# Predictions of a model fitted to DFT for possibly hypothetical materials (not first-principles results)

[ML-r2SCAN] GeBi2P2Se7 in Pc, temperature: 300: isotropic average of the lattice thermal conductivity tensor at 300 K without isotopic disorder (phonon Boltzmann equation, r2SCAN meta-GGA) = 0.49 W/(m K)
[ML-r2SCAN] largely disordered AuTl on amorphous Al2O3 (remark: a learned potential made the glass): unrelaxed work of separation = 0.38 J/m2
[ML-r²SCAN+rVV10] PbMgGeCl6 in P-31c: mh = 1.05 m_0
[ML-r²SCAN, from the Fermi surface] La8IrAu2C in R-3m: mean plasma frequency = 2.30 eV
[ML-r2SCAN] Ni15Zn4Ga in P4/mmm: Drude plasma frequency = 4.60 eV
[ML-BEEF-vdW, on RPBE's structures] (10-1) Mg2Ag5Al3 surface in C2/m: adsorption energy ΔE_O calculated with the BEEF-vdW functional = -1.38 eV
[ML-r²SCAN with HSE06 band edges] ScPd3 on Si(110), with segregated Li (remark: this method failed a lab check): φBn = 0.53 eV
[ML-r2SCAN] (100) Ni3AlC surface in Pm-3m: *CO adsorption energy ΔE from r2SCAN = -1.86 eV